We used a machine-learned model to estimate what the named method would give for every value below; these are not calculations or measurements. Some random noise has been added.

In the case of B-terminated aluminium diboride-structured HfB2 (0001) coated with Al3Sc (111), with 11.8 N atoms per square nanometre at the boundary (remark: this method has passed no lab check, and failed one on pairs that react), the work of adhesion (energy per area to part the interface into relaxed surfaces, leaving the impurity where the energy is lower) from estimated r2SCAN+rVV10 is about 1.3 J m-2.
Density functional theory with estimated r2SCAN meta-GGA puts the interfacial work of separation for In (101) bonded to Ta-terminated ε-Fe2N-structured Ta2N (0001) with H at 2/3 monolayer coverage in between (remark: not checked against measurements) at 1.9 J m-2.
We consider a film of Ru (0001) on Zr-terminated orthorhombic perovskite-structured CaZrO3 (010) with 0.47 ML of N at the interface (remark: not checked against measurements), for which the estimated r2SCAN meta-GGA work of separation (relaxed separated slabs minus the joined interface, per unit area, with the impurity on its preferred side) is about 0.7 J m-2.
In estimated r2SCAN meta-GGA, the impurity-modified work of separation associated with the interface between Mo (110) and ZrO2 (210) (polar orthorhombic hafnia type) containing Al at 0.89 monolayer coverage (remark: not checked against measurements) is 1.1 J m-2.
Within the estimated r2SCAN meta-GGA approximation, the relaxed work of separation (impurity left on the energetically preferred surface) for Co (0001)/rock salt-structured BaO (001) with 1/3 ML of F between film and substrate (remark: not checked against measurements) takes the value 1.1 J m-2.
We consider TiN (001)/MnP-structured PtSi (111) with B at 0.20 monolayer coverage between film and substrate (remark: this method has passed no lab check, and failed one on pairs that react), for which the estimated r2SCAN+rVV10 separation energy per unit area (after relaxation, impurity kept on the side that minimizes the energy) is about 2.4 J m-2.
The estimated r2SCAN meta-GGA interfacial work of separation for the Rh (001)/Ga2O3 (11-20) (corundum type) interface after the addition of Cl at a dose of 9.1e14 cm^-2 (remark: not checked against measurements) is 0.02 J m-2.
Note on the Au (111)/Nb-terminated aluminium diboride-structured NbB2 (0001) interface after the addition of 6.0 Si atoms per square nanometre (remark: this method has passed no lab check, and failed one on pairs that react): relaxed work of adhesion with estimated r2SCAN+rVV10 is about 3.0 J m-2.
Checked the estimated r2SCAN meta-GGA work of adhesion (energy per area to part the interface into relaxed surfaces, leaving the impurity where the energy is lower) for an interface holding 3.2 atoms/nm² of S between Ru (0001) and Si-terminated X1 oxyorthosilicate-structured La2SiO5 (010) (remark: not checked against measurements) and got 0.12 J m-2.
The value we adopt for the estimated r2SCAN meta-GGA relaxed separation work (lower of the values for leaving the impurity on the film or on the substrate) of an overlayer of In (101) on fluorite-structured CeO2 (111) with H at a dose of 1.3e15 cm^-2 at the buried interface (remark: not checked against measurements) is 0.10 J m-2.
The predicted relaxed work of separation (cost per unit area of detaching the film, with the impurity on the more favourable face) for Au (111) on V-terminated cubic perovskite-structured SrVO3 (001) with S at 1 monolayer coverage trapped beneath the film (remark: this method has passed no lab check, and failed one on pairs that react), using estimated r2SCAN+rVV10, is 0.7 J m-2.
For lithium niobate-structured LiNbO3 (11-20) covered first with an amount of B equivalent to 1.06 ML and then with In (101) (remark: not checked against measurements), the estimated r2SCAN meta-GGA relaxed separation work is about 0.2 J m-2.
